Zn₄AgBa₅ (P4/mmm) by ML-r²SCAN (remark: probably metallic, and in good metals electrons carry most of the heat) → minimum lattice thermal conductivity κ_min 0.331 W/(m K)
YInAs₂O₈ (I4̄m2) by ML-r²SCAN → minimum lattice thermal conductivity κ_min 1.35 W/(m K)